Surrogate-model predictions

IrGe(101) on a BaMoO4(101) substrate | estimated r²SCAN+rVV10 (remark: this method failed a lab check: work of separation) | work of separation: 0.51 J m⁻²
Pd3Sn(100) on a Rh(110) substrate | estimated r²SCAN+rVV10 | work of separation: 3.75 J m⁻²
V2B3(010) on a Zr9S2(001) substrate | estimated r²SCAN+rVV10 | work of separation: 4.75 J m⁻²
Ir(111) in contact with Li3PO4(110) (lithiophosphate structure) | estimated r²SCAN+rVV10 (remark: this method failed a lab check: a work of adhesion's change between two substrates) | work of separation: 0.71 J m⁻²
SrSi6N8(010) on a ZrS2(0001) substrate | estimated r²SCAN+rVV10 | work of separation: 0.35 J m⁻²
YTaO4(001) on a K3P(10-10) substrate | estimated r²SCAN+rVV10 | work of separation: 0.68 J m⁻²
Ca(111) on Nb-ended NbB2(0001) (aluminium diboride structure) | estimated r²SCAN+rVV10 (remark: this method has passed no lab check, and failed one on pairs that react) | work of separation: 2.15 J m⁻²
Mg(0001) on a LaSeF(0001) substrate | estimated r²SCAN+rVV10 (remark: this method failed a lab check: work of separation) | work of separation: 0.55 J m⁻²